Formula & Space group & Theory & Plasma frequency [eV] \\
\hline
SmMn₆V₆ & I4̄m2, No. 119 & ML-r²SCAN & 1.85 \\